LaZnO₃ in P2₁/m by ML-r2SCAN meta-GGA => α_h 3.5
CaNi₂MoN₄ in Pmn2₁ by ML-r2SCAN meta-GGA => bulk modulus divided by modulus of rigidity 2.94